Crystal & Theory & Density [g/cm³] \\
\hline
non-crystalline Se-Te-Sb (15 at.% Te and 7 at.% Sb, balance Se) & an ML model of a learned potential & 4.64 \\